A fitted model's guesses for possibly hypothetical materials (not simulated directly)

formula	space group	system	method	remark	result
UCo6Si6	P6/mmm	-	ML-r2SCAN	-	shear modulus 127 GPa
CoSn2 on top of BeTe(110)	-	-	ML-r2SCAN	-	areal energy density of the interface 0.67 J/m^2
Ge2VO6	C2/c	-	ML-r2SCAN+U	-	electron effective mass 6.4 m₀
C3H6ClN3	P21/c	-	ML-r2SCAN	-	predicted Eg 4.49 eV
Ta2Ti2MnTc4Au4	Fm-3m	(210) surface	ML-r2SCAN	-	electron work function 4.31 eV
Mn2AgAl	Fm-3m	(210) surface	ML-r2SCAN	-	electron work function 4.11 eV
InAs–In0.25Al0.75As0.3125Sb0.6875 heterointerface, pseudomorphic on InAs(110)	-	-	ML-HSE06 + spin-orbit coupling	this method failed a lab check	valence band lineup (InAs measured from In0.25Al0.75As0.3125Sb0.6875) -0.20 eV
monolayer PdS2 in contact with Sn(101)	-	-	ML-r2SCAN+rVV10	-	unrelaxed separation energy per unit area 0.43 J/m^2
In4Se3S2	C2/m	Se and In on each other's sites, charge: 0	ML-r2SCAN+rVV10	-	total energy change on exchanging the positions of two nearby atoms 2.54 eV
AlSb on amorphous ZrO2	-	-	ML-r2SCAN	a learned potential made the glass	unrelaxed interfacial separation energy per unit area 1.94 J/m^2
solid solution of sulfur in aluminum at a temperature of 750 K	-	-	ML-r2SCAN	-	grain boundary segregation free energy -1.03 eV
Sr8InSn2	C2/m	-	ML-r2SCAN	-	unscreened plasma frequency 1.46 eV
hexagonal NiAs(10-10) deposited on cubic SrO(100)	-	-	ML-r2SCAN+rVV10	this method failed a lab check	interface separation energy 0.52 J/m^2
NbAl3 on top of O-terminated diamond(001)	-	-	ML-r2SCAN with HSE06 band edges	this method failed a lab check	n-type barrier height 3.14 eV
CuTiO3	Amm2	-	ML-r2SCAN	-	high-frequency dielectric constant ε∞ (r2SCAN) 6.15
Zr	P63/mmc	dilute-limit Y incorporation	ML-r2SCAN	-	heat of solution ΔH_sol from the pure element 0.35 eV